formula  space group  system  method  result
1L-HfSe₂/VS₂  -  -  ML-r²SCAN+rVV10  unrelaxed separation energy per unit area 0.3 J/m2
ordered Mg₀.₅Zn₀.₅Sb₂ (001) surface  P2₁/c, #14  from the bulk band edges  ML-r²SCAN+rVV10  ionization energy 4.7 eV
AuCu3Ti2O6  R3  -  ML-r²SCAN+U  high-frequency dielectric constant 8
ordered In₂S₃.₅Se₁.₅  Pm, #6  -  an ML model of an optimally tuned hybrid with spin-orbit coupling  predicted energy band gap 2.1 eV